Estimates, from a fitted model

# ML-estimated bandgap [eV]; ML-estimated highest phonon frequency [meV]
EuTa0.1Bi0.9W2O9 is 3.66, 120
MnSbS is 1.08, 36.0
Al10Eu8Nd12O41 is 2.66, 83.3
Cu9Cd4K4Se12 is 1.24, 27.5
MoPbSe0.7S0.3O6 is 3.43, 135
Si0.1Ge0.9PdS3 is 2.11, 64.9
Ag2Li2GeSe4 is 1.94, 46.4
MnCuHgS3 is 1.34, 43.8
CuGa0.71In0.29Te2 is 1.19, 25.8
Ba2Cs0.97Nb3K0.03O10 is 3.28, 106
Na0.94H0.06SnN is 1.52, 91.0
beryllium arsenide is 1.33, 74.7
K3LaCl6 (space group Fm-3m) is 6.41, 31.3
TbNaCs2Cl6 is 6.86, 33.8
F11NbNi2Sr is 4.26, 83.5
Cl0.99Br0.01 is 3.26, 64.2
Ca0.7Mg0.3Ga2S4 is 3.54, 52.2
Sr2Cr0.4Re1.6O6 is 0.46, 97.6
LaTlSe2 is 1.88, 18.7
Lu2Te5S0.65O12.35 is 3.88, 116
BiCuOS0.72Se0.28 is 0.96, 57.3
Rb9CdCu2B3S12 is 2.70, 121
Mo0.98Si0.02Se2 is 1.45, 46.8
Bi2O0.84Se2.16 is 0.59, 46.5